Neural-network predictions for real and hypothetical materials (not first-principles results)

Crystal & Symmetry & Functional & Remark & Maximum zone-center phonon frequency (no LO-TO splitting) [cm⁻¹] \\
\hline
Al2As2MgTe & Cmc2_1 & ML-HSEsol & without LO-TO splitting & 375 \\
BInSb2 & I-42d & ML-r²SCAN+rVV10 & without LO-TO splitting & 599 \\
CaCo2Mn6O16 & Cmce & ML-HSE06 & without LO-TO splitting & 752 \\
TlV3O8 & P21/m & ML-r²SCAN & without LO-TO splitting & 1049 \\